| compound | space group | theory | resistivity–mean free path product (ρλ) [×10⁻¹⁶ Ω m²] |
|---|---|---|---|
| KPt2Zn4 | Pnma | ML-r²SCAN | 18.2 |
| Rb3Ag2MgCl9 | P-3m1 | ML-r2SCAN+rVV10 | 58.2 |
| V4AuAl | P4/mmm | ML-r²SCAN | 14.8 |
| Ti8Zn3Ir15W4 | Pm | ML-r²SCAN | 16.9 |
| Sr4CuAgGe4Pd6 | P4 | ML-r²SCAN | 18.3 |
| EuNiIn2 | Cmcm | ML-r²SCAN | 16.4 |
| CrRu5 | Cmmm | ML-r²SCAN | 6.7 |
| BaPdAl2 | Cmcm | ML-r²SCAN | 19.0 |
| Zn2Ag4Au | P1 | ML-r²SCAN | 12.0 |
| Ca2NiPt4Ga3 | R3m | ML-r²SCAN | 19.1 |
| Sc4FePt3 | P4/mmm | ML-r²SCAN | 9.7 |
| Tl4SbTe2Se | P2/m | ML-r2SCAN+rVV10 | 25.0 |
| Sc6GeAs2Te3 | C2/m | ML-r²SCAN | 22.6 |
| BaCu2GaSi | P1 | ML-r²SCAN | 19.8 |
| Mn2RuO6 | Pnnm | ML-r2SCAN+U | 145 |
| CaPt2Al | Pmmn | ML-r²SCAN | 17.2 |
| Sc4AuAsO | Cmcm | ML-r²SCAN | 52.2 |
| Al7Sn | Fm-3m | ML-r²SCAN | 6.7 |
| NiPt3Ag2 | P-3m1 | ML-r²SCAN | 8.6 |
| SrPd2Al2 | I4/mmm | ML-r²SCAN | 12.0 |
| Zr3Pt3In2Sb | Imm2 | ML-r²SCAN | 37.5 |
| Zr3RhCu | Cmcm | ML-r²SCAN | 16.5 |
| V2Ni6Pd | C2/m | ML-r²SCAN | 15.1 |
| Ba2CaYS4 | P2/m | ML-r2SCAN+rVV10 | 30.3 |